At the ML-r2SCAN meta-GGA level, UBeO₄ [Cmmm, no. 65] shows a mean phonon frequency of 398 cm-1.

According to ML-r2SCAN meta-GGA, Sn₃Co₄Li₂H₃₆N₁₈ [R-3, no. 148] has a mean phonon frequency of 1118 cm-1.

At the ML-r2SCAN meta-GGA level, RaS₂ [I4/mmm, no. 139] shows a mean phonon frequency of 153 cm-1.

According to ML-r2SCAN+U, Li2Fe(SO4)F3 [P21/m] has a mean phonon frequency of 420 cm-1.